Estimated by a model fitted to DFT

We ran ML-estimated HSE06 on vacancy-assisted diffusion of substitutional N on C sites in 3C-silicon carbide (triply positive) and found that its migration barrier is 4.63 eV.
We ran estimated HSE06 on Ta hopping between interstitial positions in θ-aluminum oxide (net charge 0) and found that its migration barrier is 0.72 eV.
When Ni hopping between interstitial positions in anatase titanium dioxide (net charge 0) is calculated with ML-r2SCAN, the migration barrier is 0.56 eV.